formula	symmetry	functional	high-frequency edge of the phonon DOS [cm-1]
Au2TiIn	P4/mnc	ML-r2SCAN	223
GdTa3O9	C2/m	ML-r2SCAN	935
Sr2MgH6	P-3m1	ML-r2SCAN	1343
YCuAs2S6	P-31c	ML-r2SCAN+rVV10	415
LaPSe	Pnma	ML-r2SCAN+rVV10	390
CuSc2S4	Fd-3m	ML-r2SCAN	371
Ra3Al10GeO20	C2/m	ML-r2SCAN	977
WZr	Cmcm	ML-r2SCAN	222
SrPtGeO6	P-31c	ML-r2SCAN	710
HgZnFeF6	P42nm	ML-r2SCAN+U	486
Sr3InN3	P2221	ML-r2SCAN	573
AgGa(SeO3)2	P-1	ML-r2SCAN	848